About these data: all values are estimated by a machine-learned model of the named method and are neither calculated nor measured. Some random noise has been added.

For one O atom in an interstitial position as a nearest neighbour of substitutional Ni in germanium (remark: all defects neutral), surrogate HSE06 gives the binding energy as 0.3 eV.
Surrogate HSE06 predicts the trap binding energy (last interstitial only, all species neutral, positive if trapped) for a vacant site bordered by two Zn in substitutional positions in germanium after capturing one Au atom in an interstitial position to be 4.16 eV.
In the case of Zn occupying one Si site at the plane of contact between Cu and Si(111) (remark: an idealized interface), the interface segregation energy (referenced to the dopant inside the semiconductor, negative if the best interface site attracts it) from surrogate r2SCAN is -1.9 eV.
This section concerns the nearest-neighbour configuration of one Zn atom in place of a host Ga atom and interstitial Mn in GaP, whose binding energy (separated minus paired, all defects neutral) in surrogate HSE06 is 2.7 eV.
The surrogate r2SCAN interfacial work of separation (both surfaces relaxed, impurity retained by the one that binds it more strongly) for Mg(0001) on rock salt-type MgO(001) with C at 13.4 atoms per nm² where the two meet (remark: not checked against measurements) is 0.1 J/m2.
The predicted interfacial dopant segregation energy for the PdGe (MnP type)/Si(111) interface with P on a host lattice site (remark: an idealized interface), using surrogate r2SCAN, is -0.7 eV.
Turning to the interface between Na(110) and rock salt-type BaO(001) containing 5.7 S atoms per square nanometre (remark: this method failed a lab check: a work of adhesion's change between two substrates), the surrogate r2SCAN+rVV10 film-substrate work of separation (including relaxation, with the impurity remaining on the surface where it is more stable) amounts to about 0.2 J/m².
Based on surrogate HSE06, the defect-pair binding energy (all species neutral, positive for attraction) for Si substituting for Sc paired with Bi on the Sc sublattice at nearest-neighbour distance in Sc2O3 is estimated at about 1.1 eV.
The surrogate r2SCAN number for the relaxed interfacial work of separation of the Ag(111)/Ca-ended orthorhombic perovskite-type CaSnO3(010) interface with an amount of Si equivalent to 0.85 ML (remark: not checked against measurements) is 1.4 J/m².
For an overlayer of Pt(001) on rutile-type RuO2(100) with an amount of H equivalent to 2/3 ML at the buried interface (remark: not checked against measurements), the work of adhesion (energy per area to part the interface into relaxed surfaces, leaving the impurity where the energy is lower) expected from surrogate r2SCAN is 0.9 J/m2.
The surrogate r2SCAN segregation energy per dopant atom for one Ti atom in an interstitial position where TiNi3 (relaxed from COD 1010452) meets Si(111) (remark: an idealized interface) is -2.7 eV.
For the Y5Si3/Ge(001) interface with the Be_Ge substitutional defect (remark: an idealized interface), the dopant segregation energy at the surrogate r2SCAN level of theory is about -1.12 eV.
Turning to a single F interstitial in the first coordination shell of Zr at an interstitial site in bixbyite Sc2O3, the surrogate HSE06 binding energy (cost of moving the two defects far apart, all species neutral) amounts to 6.4 eV.
The surrogate HSE06 prediction for the binding energy (energy released when two neutral defects form a neutral pair) of an interstitial Ag atom and one Bi atom in place of a host O atom in adjacent positions in the hexagonal La2O3 lattice is about 2.99 eV.
System: Al-ended V2AlC(0001) (211 MAX structure) coated with Sr(111), with 3.5e14 atoms/cm² of B at the boundary (remark: not checked against measurements); functional: surrogate r2SCAN; work of separation after relaxation: 1.7 J/m2.
For the bulk-to-interface segregation energy for interstitial Pd in the interfacial region of TaRh3/Ge(110) (remark: an idealized interface), the surrogate r2SCAN value is about -1.5 eV.
